Estimates for ideal, clean interfaces

At the ML-estimated r2SCAN+rVV10 level, Bi(0001) on top of TiSi-ended Ti5Si3(0001) (remark: this method has passed no lab check, and failed one on pairs that react) shows an interface separation energy of 1.22 J/m2.
According to ML-estimated r2SCAN+rVV10, a NbN(100) [Fm-3m]/NaScO2(0001) [R-3m] stack (remark: this method failed a lab check: work of separation) has a work of separation per unit area of 0.37 J/m2.
According to ML-estimated r2SCAN+rVV10, a TaC(100) [Fm-3m]/BaGeF6(10-10) [R-3m] stack (remark: this method failed a lab check: work of separation) has a work of separation per unit area of 0.74 J/m2.
According to ML-estimated r2SCAN+rVV10, a ScNbO4(010) [P2/c]/Ca2ZnN2(001) [I4/mmm] stack has a work of separation per unit area of 1.5 J/m2.
At the ML-estimated r2SCAN+rVV10 level, an YSi2(10-11) [P6/mmm]/Ti5Al2C3(0001) [R-3m] stack shows a work of separation per unit area of 3.42 J/m2.
At the ML-estimated r2SCAN+rVV10 level, a Be(0001) [P63/mmc]/YRh2(111) [Fd-3m] stack shows a work of separation per unit area of 3.12 J/m2.
According to ML-estimated r2SCAN+rVV10, a Cu(111) [Fm-3m]/Li3P(10-10) [P63/mmc] stack (remark: this method failed a lab check: work of separation) has a work of separation per unit area of 0.99 J/m2.
At the ML-estimated r2SCAN+rVV10 level, Im-3m Mo(111) on F-43m GaAs(111)B (remark: this method failed a lab check: work of separation) shows a work of separation per unit area of 3.26 J/m2.
According to ML-estimated r2SCAN+rVV10, P4/nmm TaMoN(001) on Pm-3m NbRh3(111) has a work of separation per unit area of 2.7 J/m2.
According to ML-estimated r2SCAN+rVV10, a Cu(111) [Fm-3m]/TiAl(101) [P4/mmm] stack has a work of separation per unit area of 3.53 J/m2.
At the ML-estimated r2SCAN+rVV10 level, Cu(111) on top of Al2SiO5(001) (remark: this method failed a lab check: a work of adhesion's change between two substrates) shows an interface separation energy of 0.79 J/m2.
At the ML-estimated r2SCAN+rVV10 level, a TaAs2(20-1) [C2/m]/NbN(100) [Fm-3m] stack shows a work of separation per unit area of 1.64 J/m2.